Values estimated by a neural network for materials that may not exist:

ML-r2SCAN+rVV10 gives the Os(10-10)/1L phosphorene contact a unrelaxed work of separation of 5.03 J/m².

ML-r2SCAN+rVV10 gives the Pt(100)/1L PdSe2 contact a unrelaxed work of separation of 2.27 J/m².